Interstitial H in Be2Si2AsP3 (C2) (in the growth that favours it most) was studied in ML-r2SCAN with HSE06 band edges (remark: further charges may be stable), where its defect formation energy ΔH$_{D}$,q (q = -1, E$_{F}$ = E$_{V}$) equals 3.43 eV.
Ba2Ca2P3 (C2/m) was studied in ML-r2SCAN with spin–orbit coupling, where its magnitude of the valence-band spin splitting equals 0.00 meV.
Li$_{8}$TlBiRh$_{2}$O$_{12}$ (Pma2) was studied in ML-r2SCAN shifted to the HSE06 gap, where its direct-transition absorption coefficient α(589 nm) equals 11.5 per μm.
Ra2SrI3Br3 (P-62m) was studied in ML-r2SCAN+rVV10 shifted to the HSE06 gap, where its long-wavelength birefringence equals 0.0223.